Estimates for ideal, clean interfaces

When a film of Ta2N (0001) (P-31m) on CuMnAs (001) (P4/nmm) is calculated with ML-estimated r2SCAN+rVV10, the ideal work of separation (W_sep) is 4.4 J m-2.
When a film of Ni2In3 (0001) (P-3m1) on BN (110) (F-43m) is calculated with ML-estimated r2SCAN+rVV10 (remark: this method failed a lab check: work of separation), the ideal work of separation (W_sep) is 0.9 J m-2.
We ran ML-estimated r2SCAN+rVV10 on a film of AlP (110) (F-43m) on CsH (110) (Fm-3m) and found that its ideal work of separation (W_sep) is 0.8 J m-2.
We ran ML-estimated r2SCAN+rVV10 on I4mm BaSrTi2O6(110) [perovskite (100)] on Fd-3m CoAl2O4(100) and found that its ideal work of separation (W_sep) is 2.3 J m-2.
We ran ML-estimated r2SCAN+rVV10 on a film of PrMg2 (110) (Fd-3m) on DyNiSb (110) (F-43m) (remark: this method failed a lab check: work of separation) and found that its ideal work of separation (W_sep) is 2.1 J m-2.
When Pnma Nb2C(100) on C2/c LiTa3O8(110) is calculated with ML-estimated r2SCAN+rVV10 (remark: this method failed a lab check: work of separation), the ideal work of separation (W_sep) is 1.7 J m-2.
We ran ML-estimated r2SCAN+rVV10 on a film of Ti3AlC2 (0001) (P6_3/mmc) on Cu3Sn (100) (Pmmn) and found that its ideal work of separation (W_sep) is 3.6 J m-2.
We ran ML-estimated r2SCAN+rVV10 on Fm-3m Ni(111) on I41/amd YSi2(001) and found that its ideal work of separation (W_sep) is 3.6 J m-2.
We ran ML-estimated r2SCAN+rVV10 on a film of FeSe2 (101) (Pnnm) on AgLaOS (102) (P4/nmm) and found that its ideal work of separation (W_sep) is 0.8 J m-2.
We ran ML-estimated r2SCAN+rVV10 on a film of ThNi2 (10-10) (P6/mmm) on W2C (010) (Pbcn) and found that its ideal work of separation (W_sep) is 5.2 J m-2.
When a film of LaRh (001) (Cmcm) on Fe (111) (Im-3m) is calculated with ML-estimated r2SCAN+rVV10, the ideal work of separation (W_sep) is 2.8 J m-2.
When a film of ScAl3 (111) (Pm-3m) on YPt3 (100) (Pm-3m) is calculated with ML-estimated r2SCAN+rVV10, the ideal work of separation (W_sep) is 4.5 J m-2.
We ran ML-estimated r2SCAN+rVV10 on a film of AlTi4N3 (0001) (P6_3/mmc) on Ge2As2Te5 (0001) (P-3m1) (remark: this method failed a lab check: work of separation) and found that its ideal work of separation (W_sep) is 2.4 J m-2.
When P4/mmm MnPd(110) on P63mc CdS(10-10) is calculated with ML-estimated r2SCAN+rVV10 (remark: this method failed a lab check: work of separation), the ideal work of separation (W_sep) is 1.3 J m-2.
When a film of CaZn2P2 (0001) (P-3m1) on Ba3Nb2O8 (0001) (R-3m) is calculated with ML-estimated r2SCAN+rVV10, the ideal work of separation (W_sep) is 0.5 J m-2.
When a film of Tb (0001) (P6_3/mmc) on YRh2 (100) (Fd-3m) is calculated with ML-estimated r2SCAN+rVV10, the ideal work of separation (W_sep) is 3.7 J m-2.
When a film of Ir2P (100) (Fm-3m) on SrTiO3 (100) (Pm-3m) is calculated with ML-estimated r2SCAN+rVV10 (remark: this method failed a lab check: work of separation), the ideal work of separation (W_sep) is 3.5 J m-2.
We ran ML-estimated r2SCAN+rVV10 on a film of HoTl (100) (Pm-3m) on Al2O3 (100) (C2/m) (remark: this method failed a lab check: work of separation) and found that its ideal work of separation (W_sep) is 1.2 J m-2.
When a Cr (110)/Al2O3 (100) (β-gallia type) stack is calculated with ML-estimated r2SCAN+rVV10 (remark: this method failed a lab check: a work of adhesion's change between two substrates), the separation work is 0.8 J m-2.
We ran ML-estimated r2SCAN+rVV10 on a film of MoB2 (10-11) (R-3m) on V3Sn (100) (Pm-3n) and found that its ideal work of separation (W_sep) is 4.5 J m-2.
When a film of MnIr (110) (P4/mmm) on Li (100) (Im-3m) is calculated with ML-estimated r2SCAN+rVV10, the ideal work of separation (W_sep) is 2.6 J m-2.
We ran ML-estimated r2SCAN+rVV10 on a film of ErMg (111) (Pm-3m) on PbI2 (0001) (P6_3mc) (remark: this method failed a lab check: work of separation) and found that its ideal work of separation (W_sep) is 1.5 J m-2.
We ran ML-estimated r2SCAN+rVV10 on a film of BaCl2 (001) (Pnma) on SrIn2O4 (001) (Pnma) and found that its ideal work of separation (W_sep) is 0.7 J m-2.
When a Rh (001)/MnP-type NiSi (111) stack is calculated with ML-estimated r2SCAN+rVV10 (remark: this method has passed no lab check, and failed one on pairs that react), the separation work is 4.6 J m-2.